{"formula": "Ba4Al4Ni2TeO15", "sg": "C2/m, monoclinic", "case": "calculated at 300 K", "xc": "ML-r²SCAN", "frequency below which heat is carried (50%) [cm-1]": 49}
{"formula": "MnAs2O4", "sg": "P2_1/c, monoclinic", "case": "calculated at 300 K", "xc": "ML-r²SCAN", "frequency below which heat is carried (50%) [cm-1]": 37}
{"formula": "In3VO7", "sg": "Pnma, orthorhombic", "case": "calculated at 300 K", "xc": "ML-r²SCAN", "frequency below which heat is carried (50%) [cm-1]": 55}
{"formula": "Tl2Ti(IO3)6", "sg": "R-3, rhombohedral", "case": "calculated at 300 K", "xc": "ML-r²SCAN", "frequency below which heat is carried (50%) [cm-1]": 31}
{"formula": "Cd3MoN4", "sg": "Pmn21", "case": "at 300 K", "xc": "ML-r²SCAN", "frequency below which heat is carried (50%) [cm-1]": 44}
{"formula": "Zr2O(PO4)2", "sg": "P1", "case": "at 300 K", "xc": "ML-r²SCAN", "frequency below which heat is carried (50%) [cm-1]": 58}
{"formula": "Lu2Zn3Ge3S12", "sg": "Pmma, orthorhombic", "case": "calculated at 300 K", "xc": "ML-r²SCAN", "frequency below which heat is carried (50%) [cm-1]": 31}
{"formula": "SrLa2O4", "sg": "P2_1/c, monoclinic", "case": "calculated at 300 K", "xc": "ML-r²SCAN", "frequency below which heat is carried (50%) [cm-1]": 45}